Predictions of a model fitted to DFT.

When Sr₁₀FeBi₄O₂₀ (P3m1, No. 156) is calculated with ML-r2SCAN+U, the Poisson's ratio σ is 0.304.